Approximate values: calculated results with some random noise added.

For a system consisting of a Li dopant on a Be site paired with a F dopant on an O site in alpha-beryllium oxide, the approximate HSE06 binding energy of the complex (positive if bound) for Fermi energy at mid-gap is about 1.09 eV.
Turning to H at an interstitial site paired with a vacancy on the Ge sublattice in α-quartz germanium dioxide (remark: v_Ge–H_i can rearrange into a lower defect; v_Ge can rearrange into a lower defect), the approximate r²SCAN binding energy of the complex (positive if bound) for V$_{Ge}^{-1}$ + H$_{i}^{+1}$ ⇌ (V$_{Ge}$-H$_{i}$)$^{0}$ amounts to about 2.7 eV.
The binding energy of the complex (positive if bound) for C$_{N}^{0}$ + Mg$_{Si}^{-2}$ ⇌ (C$_{N}$-Mg$_{Si}$)$^{-2}$ obtained with approximate HSE06 for a Mg dopant on a Si site paired with a C dopant on a N site in beta-silicon nitride (P6$_3$/m) (remark: C_N–Mg_Si can rearrange into a lower defect) is -0.6 eV.
With the approximate PBE0 functional, the binding energy of the complex (positive if bound) for Li$_{Ga}^{-2}$ + Zn$_{Ga}^{-1}$ ⇌ (Li$_{Ga}$-Zn$_{Ga}$)$^{-3}$ for a Zn dopant on a Ga site paired with a Li dopant on a Ga site in β-gallium oxide (C2/m) works out to -1.0 eV.
If you need the binding energy of the complex (positive if bound) for Ti$_{Zr}^{-1}$ + V$_{O}^{+1}$ ⇌ (Ti$_{Zr}$-V$_{O}$)$^{0}$ for Ti on Zr's site next to a vacancy of O in monoclinic ZrO2 (P21/c), approximate HSE06 gives 0.56 eV.
[approximate r²SCAN] The binding energy of the complex (positive if bound) for Nb$_{Zr}^{-1}$ + O$_{i}^{-2}$ ⇌ (Nb$_{Zr}$-O$_{i}$)$^{-3}$ for an O self-interstitial paired with a Nb dopant on a Zr site in m-zirconia (remark: Nb_Zr–O_i(-3) is lower with its parts further apart; the host may rearrange around Nb_Zr–O_i(-3)) is 0.1 eV.
In approximate PBE0, the binding energy of the complex (positive if bound) for C$_{O}^{-2}$ + Ge$_{Al}^{+1}$ ⇌ (C$_{O}$-Ge$_{Al}$)$^{-1}$ associated with a Ge dopant on an Al site paired with a C dopant on an O site in α-alumina is 3.16 eV.
Within the approximate HSE06 approximation, the binding energy of the complex (positive if bound) for Mg$_{Al}^{-1}$ + V$_{Al}^{0}$ ⇌ (Mg$_{Al}$-V$_{Al}$)$^{-1}$ for a vacancy on the Al sublattice paired with a Mg dopant on an Al site in θ-alumina (remark: Mg_Al–v_Al can rearrange into a lower defect) takes the value 0.1 eV.
With exchange and correlation described by approximate HSE06, the binding energy of the complex (positive if bound) for Fermi energy at the valence band edge for H at an interstitial site paired with In at a substitutional site in germanium (Ge) is about 0.6 eV.
Here the binding energy of the complex (positive if bound) for B$_{Si}^{-1}$ + C$_{O}^{0}$ ⇌ (B$_{Si}$-C$_{O}$)$^{-1}$ for a C dopant on an O site paired with a B dopant on a Si site in alpha-quartz silica (P3$_2$21) is given by approximate PBE0 as 0.2 eV.
At the approximate HSE06 level, the binding energy of the complex (positive if bound) for Fermi energy at the conduction band edge for Ge on Si's site next to interstitial H in diamond cubic Si (Fd-3m) is 0.12 eV.
In the approximate HSE06 description of Zn at a substitutional site paired with C at a substitutional site in silicon (Si), the binding energy of the complex (positive if bound) for Fermi energy at the valence band edge is about 0.94 eV.
The approximate HSE06 number for the binding energy of the complex (positive if bound) for Fermi energy at mid-gap of O on C's site next to interstitial F in 4H-SiC (P63mc) is about 3.2 eV.
Method: approximate r²SCAN; property: binding energy of the complex (positive if bound) for Mg$_{Zr}^{-2}$ + Nb$_{Zr}^{0}$ ⇌ (Mg$_{Zr}$-Nb$_{Zr}$)$^{-2}$; structure: a Nb dopant on a Zr site paired with a Mg dopant on a Zr site in monoclinic zirconia; value: about 0.27 eV.
With exchange and correlation described by approximate HSE06, the binding energy of the complex (positive if bound) for Fermi energy at mid-gap for a vacancy on the Al sublattice paired with a Mg dopant on an Al site in aluminum nitride (AlN) (remark: Mg_Al–v_Al can rearrange into a lower defect; v_Al can rearrange into a lower defect) is about -1.10 eV.
